glassy Si–La–B–O–N (27.2 at.% Si, 8.6 at.% La, 1.5 at.% B, 48.9 at.% O and 13.8 at.% N)
functional: ML-r2SCAN+rVV10
remark: a learned potential made the glass
mass density (ρ): 3.58 g/cm3

Mg2ZnRe6IrO27 (C2/m)
functional: ML-r2SCAN and r2SCAN+rVV10
ε(0): 6.38

Cu₃GeTe₄ (I4̄3m)
functional: ML-r2SCAN+U
E_f: -0.10 eV/atom

silver lead zinc chloride AgPbZnCl₅ (C2/c)
functional: ML-r2SCAN+rVV10
hole effective mass mh*: 2.50 m₀

GaAs/HgₓMg₁₋ₓSe (x = 0.25) heterostructure on a (001) GaAs substrate
functional: ML-HSE06+SOC
remark: this method failed a lab check
valence band discontinuity ΔEv (positive if higher in GaAs): 1.04 eV

Rh₂SiP₂As (P2₁)
functional: ML-HSEsol
predicted Eg: 0.45 eV

cobalt palladium oxide CoPdO₃ (Fmmm), (100) slab, from the bulk band edges
functional: ML-r2SCAN+U
VBM depth below vacuum: 6.22 eV

copper ruthenium selenide CuRuSe₄ (P2₁/c)
functional: ML-DFT-HSE06
predicted Eg: 0.00 eV

AlGa2As3O12 (P-1)
functional: ML-DFT-HSE06
high-frequency relative permittivity: 3.17

GeNbS3 (Pnma), (102) surface
functional: ML-DFT-r2SCAN
workfunction: 5.04 eV

crystalline Ti3MoC4 on amorphous HfSiO4
functional: ML-DFT-r2SCAN
remark: a learned potential made the glass; this method failed a lab check
effective metal work function: 4.54 eV

BaLa₂Ag₃ intermetallic (P4/mmm)
functional: ML-DFT-r2SCAN
compression modulus: 41.2 GPa

amorphous Hf63Zr23Ti9Si5 oxide
functional: ML-r2SCAN+rVV10
remark: a learned potential made the glass
Young modulus: 140 GPa

Pb(001) on YAlO3(100) (orthorhombic perovskite structure)
functional: ML-r2SCAN+rVV10
remark: this method failed a lab check
work of separation W_sep: 0.55 J/m^2

glassy TaAsPSe (atomic ratio Ta:As:P:Se = 16:15:7:62)
functional: ML-r2SCAN+rVV10
remark: a learned potential made the glass
Young modulus: 23.1 GPa

HfSc₅Zn₄Fe intermetallic (P3̄m1)
functional: ML-DFT-r2SCAN
E_f: -0.25 eV/atom